These calculated values have been blurred a little, so none is exact.

For interstitial Na at the GaAs/Ge(001) interface (1.55 x 10^14 cm^-2), the E(solute at interface) − E(solute in bulk GaAs) at the approximate r²SCAN level of theory is about -0.16 eV.
This section concerns In in place of Ge or Si at the interface of Si0.75Ge0.25 on Si(110) (0.6×10¹⁴ per cm²) (remark: the alloy is an ordered stand-in), whose E(impurity at interface) − E(impurity in bulk Si) in approximate r²SCAN is about -0.16 eV.
When Te_Ge or Te_Si at the interface between Si and the Si0.75Ge0.25(001) substrate (1.66 x 10^14 cm^-2) (remark: the alloy is an ordered stand-in) is treated with approximate HSE, the E(impurity at interface) − E(impurity in bulk Si) is -0.1 eV.
At the approximate HSE level, the E(solute at interface) − E(solute in bulk Al0.25Ga0.75As) for Cd in place of Al or Ga at the interface of Al0.25Ga0.75As on GaAs(001) (1.56×10¹⁴ per cm²) is 0.04 eV.
Based on approximate HSE, the E(solute at interface) − E(solute in bulk Si0.5Ge0.5) for interstitial Br at the Si0.5Ge0.5/Si(110) interface (1.19 x 10^14 cm^-2) (remark: another sort of site lies lower; the alloy is an ordered stand-in) is estimated at about 0.0 eV.
The E(solute at interface) − E(solute in bulk Si0.75Ge0.25) obtained with approximate r²SCAN for interstitial O at the Si0.75Ge0.25/Si(001) interface (0.84 x 10^14 cm^-2) (remark: the alloy is an ordered stand-in; a nearly equal site gives another shift) is about 0.0 eV.
The approximate HSE data give the E(solute at interface) − E(solute in bulk In0.5Ga0.5P) for Fe substituting for Al, Ga or In at the In0.5Al0.5P/In0.5Ga0.5P(001) interface (1.55 x 10^14 cm^-2) as about -0.04 eV.
